K₂NiPuO₆ in I4/mmm was studied in ML-r2SCAN+U, where its hole eff. mass (ab plane) equals 1.71 m_0.

Ca₄Pt₃O₁₀ in Fmm2 was studied in ML-r²SCAN, where its Debye temperature from the mean phonon frequency equals 675 K.